Properties predicted by machine learning for possibly hypothetical materials.

ML-HSE06 predicts that amorphous Al48Ge43Ta9 oxide (remark: a learned potential made the glass) has a predicted bandgap with tail states of 4.9 eV.
ML-HSE06 predicts that glassy Te₀.₅₃Se₀.₁₇Si₀.₁₅Ge₀.₁₅ (remark: a learned potential made the glass) has a predicted gap without tail states of 1.6 eV.